Estimates from a network trained on simulations for real and hypothetical materials.

With ML-r2SCAN+rVV10, we obtain for the 1L-SnO/Co(101̄0) interface a work of separation without relaxation of 1.62 J/m².